Learned estimates of DFT results for known or invented materials:

When SrIr2Ni2 (Fddd) is calculated with ML-r²SCAN, the cohesive energy with spin-orbit coupling is 5.0 eV/atom.